Surrogate-model predictions

Formula & Functional & Remark & Work of separation [J/m²] \\
\hline
Re(10$\bar{1}$1) on an Y$_2$BiO$_2$(103) substrate & ML-estimated r2SCAN+rVV10 & - & 2.21 \\
IrO$_2$(101) on a MgO$_2$H$_2$(0001) substrate & ML-estimated r2SCAN+rVV10 & this method failed a lab check: work of separation & 0.52 \\
TiSi$_2$(111) [Fddd] on a HfIr$_3$(100) substrate & ML-estimated r2SCAN+rVV10 & - & 5.46 \\
P-3m1 CaZn2P2(0001) on Fm-3m CaO(100) & ML-estimated r2SCAN+rVV10 & - & 0.97 \\
W(110) bonded to TiAl-terminated Ti$_3$AlC(111) (antiperovskite structure) & ML-estimated r2SCAN+rVV10 & this method has passed no lab check, and failed one on pairs that react & 5.55 \\
IrO$_2$(110) on a WC(10$\bar{1}$0) substrate & ML-estimated r2SCAN+rVV10 & - & 2.38 \\
Cu$_2$GeTe$_3$(101) on a RbHoSe$_2$(0001) substrate & ML-estimated r2SCAN+rVV10 & this method failed a lab check: work of separation & 0.27 \\
VN(100) on a Mo$_2$N(100) substrate & ML-estimated r2SCAN+rVV10 & - & 3.84 \\